ML-r²SCAN+rVV10 gives MgMnCu2Hg2Te6 in Cc a lattice vibrational free energy at 1000 K of -524 meV atom⁻¹.
ML-r2SCAN gives Ru₂SnMn₂TiO₁₁ in No. 36 a lattice vibrational free energy at 1000 K of -189 meV atom⁻¹.
ML-r2SCAN predicts that FeMnGe in No. 62 has a lattice vibrational free energy at 1000 K of -353 meV atom⁻¹.
ML-r²SCAN+rVV10 predicts that Rb2IrBr4I2 in I4/mmm has a lattice vibrational free energy at 1000 K of -571 meV atom⁻¹.
ML-r²SCAN+U gives BaWO₆Se in No. 14 a lattice vibrational free energy at 1000 K of -256 meV atom⁻¹.
ML-r²SCAN+rVV10 predicts that LaRbS₂ in No. 166 has a lattice vibrational free energy at 1000 K of -435 meV atom⁻¹.
ML-r2SCAN predicts that SrZn₃P₄O₁₄ in No. 14 has a lattice vibrational free energy at 1000 K of -166 meV atom⁻¹.
ML-r2SCAN gives YCu2Ge in Cmcm a lattice vibrational free energy at 1000 K of -420 meV atom⁻¹.